Estimated by a model fitted to DFT

crystal & space group & system & functional & remark & result \\
\hline
monoclinic HfO2 & P21/c & interstitial sodium beside interstitial iron & ML-HSE06 & - & binding energy (positive if they attract) (Fe_i(+1) + Na_i(+1) → Fe_i–Na_i(+2)) -0.13 eV \\
4H-SiC & - & Al occupying one C site and P on the C sublattice side by side & estimated HSE06 & - & binding energy of the pair in charge state +1 0.14 eV \\
wurtzite GaN & P63mc & Sr_Ga-Be_i pair & estimated HSE06 & - & binding energy for all-neutral constituents 4.1 eV \\
diamond cubic silicon & - & vanadium interstitial defect complexed with a sodium interstitial defect & ML-HSE & shallow levels aren't counted & transition level above valence band (+1/0) 0.92 eV \\